| formula | functional | remark | result |
|---|---|---|---|
| InₓAl₁₋ₓAs (x = 0.0625)/In₀.₁₂₅Al₀.₈₁₂₅Ga₀.₀₆₂₅As₀.₈₁₂₅P₀.₁₈₇₅ interface on Ge(110) | ML-HSE06+SOC | this method failed a lab check | conduction band offset of In₀.₁₂₅Al₀.₈₁₂₅Ga₀.₀₆₂₅As₀.₈₁₂₅P₀.₁₈₇₅ with respect to In₀.₀₆₂₅Al₀.₉₃₇₅As 0.0 eV |
| Al0.3125Ga0.6875As0.6875P0.3125/Al0.1875Ga0.8125As on InP(001) | ML-HSE06+SOC | this method failed a lab check | conduction band offset of Al₀.₁₈₇₅Ga₀.₈₁₂₅As with respect to Al₀.₃₁₂₅Ga₀.₆₈₇₅As₀.₆₈₇₅P₀.₃₁₂₅ -0.2 eV |
| In0.25Ga0.75P/In0.1875Al0.1875Ga0.625As on InP(110) | ML-HSE06+SOC | this method failed a lab check | conduction band offset of In₀.₁₈₇₅Al₀.₁₈₇₅Ga₀.₆₂₅As with respect to In₀.₂₅Ga₀.₇₅P -0.1 eV |
| AlₓGa₁₋ₓAs (x = 0.9375)/InₓAl₁₋ₓAs (x = 0.5625) interface on GaAs(110) | ML-HSE06+SOC | this method failed a lab check | conduction band offset of In₀.₅₆₂₅Al₀.₄₃₇₅As with respect to Al₀.₉₃₇₅Ga₀.₀₆₂₅As -0.2 eV |
| AlSb/AlₓGa₁₋ₓSb (x = 0.9375) interface on In₀.₃₇₅Al₀.₆₂₅Sb(001) | ML-HSE06+SOC | this method failed a lab check | conduction band offset of Al₀.₉₃₇₅Ga₀.₀₆₂₅Sb with respect to AlSb 0.0 eV |
| CdS₀.₃₇₅Se₀.₅₆₂₅Te₀.₀₆₂₅/GaAs₁₋ₓSbₓ (x = 0.125) interface on Zn₀.₁₂₅Cd₀.₈₇₅Se(001) | ML-HSE06+SOC | this method failed a lab check | conduction band offset of GaAs₀.₈₇₅Sb₀.₁₂₅ with respect to CdS₀.₃₇₅Se₀.₅₆₂₅Te₀.₀₆₂₅ 0.0 eV |
| GaAs₁₋ₓPₓ (x = 0.0625)/Si₀.₆₈₇₅Ge₀.₂₁₈₇₅Sn₀.₀₉₃₇₅ interface on AlAs(001) | ML-HSE06+SOC | this method failed a lab check | conduction band offset of Si₀.₆₈₇₅Ge₀.₂₁₈₇₅Sn₀.₀₉₃₇₅ with respect to GaAs₀.₉₃₇₅P₀.₀₆₂₅ -0.3 eV |
| Zn₀.₂₅Cd₀.₇₅S₀.₅Te₀.₅/InₓGa₁₋ₓSb (x = 0.25) interface on Zn₀.₂₅Cd₀.₇₅Se(001) | ML-HSE06+SOC | this method failed a lab check | conduction band offset of In₀.₂₅Ga₀.₇₅Sb with respect to Zn₀.₂₅Cd₀.₇₅S₀.₅Te₀.₅ 0.3 eV |
| In₀.₉₃₇₅Al₀.₀₆₂₅As₀.₃₇₅P₀.₆₂₅/Al₀.₈₁₂₅Ga₀.₁₈₇₅As₀.₀₆₂₅Sb₀.₉₃₇₅ interface on InAs(001) | ML-HSE06+SOC | this method failed a lab check | conduction band offset of Al₀.₈₁₂₅Ga₀.₁₈₇₅As₀.₀₆₂₅Sb₀.₉₃₇₅ with respect to In₀.₉₃₇₅Al₀.₀₆₂₅As₀.₃₇₅P₀.₆₂₅ 1.0 eV |
| In0.8125Ga0.1875P/MgS0.9375Se0.0625 on GaAs(110) | ML-HSE06+SOC | this method failed a lab check | conduction band offset of MgS₀.₉₃₇₅Se₀.₀₆₂₅ with respect to In₀.₈₁₂₅Ga₀.₁₈₇₅P 0.6 eV |
| CdTe/ZnₓCd₁₋ₓTe (x = 0.5) interface on CdTe(001) | ML-HSE06+SOC | this method failed a lab check | conduction band offset of Zn₀.₅Cd₀.₅Te with respect to CdTe 0.2 eV |
| InₓGa₁₋ₓAs (x = 0.6875)/In₀.₄₃₇₅Al₀.₅₆₂₅As₀.₄₃₇₅Sb₀.₅₆₂₅ interface on GaSb(001) | ML-HSE06+SOC | this method failed a lab check | conduction band offset of In₀.₄₃₇₅Al₀.₅₆₂₅As₀.₄₃₇₅Sb₀.₅₆₂₅ with respect to In₀.₆₈₇₅Ga₀.₃₁₂₅As 1.0 eV |
| GaAs₁₋ₓSbₓ (x = 0.75)/AlAs₁₋ₓPₓ (x = 0.5625) interface on In₀.₂₅Al₀.₇₅As(110) | ML-HSE06+SOC | this method failed a lab check | conduction band offset of AlAs₀.₄₃₇₅P₀.₅₆₂₅ with respect to GaAs₀.₂₅Sb₀.₇₅ -0.1 eV |
| Al₀.₉₃₇₅Ga₀.₀₆₂₅As₀.₀₆₂₅P₀.₉₃₇₅/AlₓIn₁₋ₓSb (x = 0.3125) interface on GaP(001) | ML-HSE06+SOC | this method failed a lab check | conduction band offset of Al₀.₃₁₂₅In₀.₆₈₇₅Sb with respect to Al₀.₉₃₇₅Ga₀.₀₆₂₅As₀.₀₆₂₅P₀.₉₃₇₅ -0.2 eV |
| In0.5625Ga0.4375As/In0.5625Ga0.4375As0.125P0.875 on GaSb(001) | ML-HSE06+SOC | this method failed a lab check | conduction band offset of In₀.₅₆₂₅Ga₀.₄₃₇₅As₀.₁₂₅P₀.₈₇₅ with respect to In₀.₅₆₂₅Ga₀.₄₃₇₅As 0.4 eV |
| ZnₓCd₁₋ₓSe (x = 0.3125)/In₀.₈₇₅Ga₀.₁₂₅As₀.₄₃₇₅P₀.₅₆₂₅ interface on InP(001) | ML-HSE06+SOC | this method failed a lab check | conduction band offset of In₀.₈₇₅Ga₀.₁₂₅As₀.₄₃₇₅P₀.₅₆₂₅ with respect to Zn₀.₃₁₂₅Cd₀.₆₈₇₅Se 0.0 eV |